# Learned estimates of DFT results for known or invented materials (not calculations)

ML-r²SCAN with HSE06 band edges run on GeSi3O8 in P3221, Al on Ge's site (remark: further charges may be stable) finished: acceptor ionization energy (0/1-) = 2.36 eV
ML-r²SCAN with HSE06 band edges run on LiCu2PS4 in I-42m, V_{Li} center (remark: further charges may be stable) finished: acceptor ionization energy (0/1-) = 0.22 eV
ML-r²SCAN with HSE06 band edges run on LaO2 in P-31m, V_{O} center (remark: further charges may be stable) finished: acceptor ionization energy (0/1-) = 2.27 eV
ML-r²SCAN with HSE06 band edges run on YPtSb in F-43m, Te on Sb's site (remark: further charges may be stable) finished: acceptor ionization energy (0/1-) = 0.86 eV
ML-DD-RSH-CAM run on BeSnSb2 in I-42d, V_{Sb} center (remark: further charges may be stable) finished: acceptor ionization energy (0/1-) = 0.30 eV
ML-DD-RSH-CAM run on Sn5Te4Se in Imm2, Se vacancy (remark: further charges may be stable) finished: acceptor ionization energy (0/1-) = 0.00 eV
ML-r²SCAN with HSE06 band edges run on MgSiAsP in Cc, Mg_{Si} center (remark: further charges may be stable) finished: acceptor ionization energy (0/1-) = 0.30 eV
ML-r²SCAN with HSE06 band edges run on SrSnO3 in P6_3/mmc, V_{O} center (remark: further charges may be stable) finished: acceptor ionization energy (0/1-) = 3.69 eV
ML-r²SCAN+rVV10 with HSE06 band edges run on MoSeS in R3m, H_{i} center (remark: further charges may be stable) finished: acceptor ionization energy (0/1-) = 1.20 eV
ML-r²SCAN+rVV10 with HSE06 band edges run on Ge2SeTe in P2_1/m, N_{Se} center (remark: further charges may be stable) finished: acceptor ionization energy (0/1-) = 0.01 eV
ML-HSE06 hybrid DFT run on GeSb4Se4 in P3m1, Sn on Ge's site (remark: further charges may be stable) finished: acceptor ionization energy (0/1-) = 0.30 eV
ML-HSE06 hybrid DFT run on LaZnAsO in P4/nmm, Mg_{La} center (remark: further charges may be stable) finished: acceptor ionization energy (0/1-) = 0.00 eV
ML-r²SCAN with HSE06 band edges run on Ca9AcNbCdO14 in P1, Co_{Nb} center (remark: further charges may be stable) finished: acceptor ionization energy (0/1-) = 1.34 eV
ML-r²SCAN with HSE06 band edges run on SiAs2O7 in P6_3/m, Ti_{Si} center (remark: further charges may be stable) finished: acceptor ionization energy (0/1-) = 4.73 eV
ML-HSE06 hybrid DFT run on CdTi3O7 in P2_1/m, V_{Ti} center (remark: further charges may be stable) finished: acceptor ionization energy (0/1-) = 1.52 eV
ML-HSE06 hybrid DFT run on CaZnSi2O6 in C2/c, P_{Si} center (remark: further charges may be stable) finished: acceptor ionization energy (0/1-) = 5.30 eV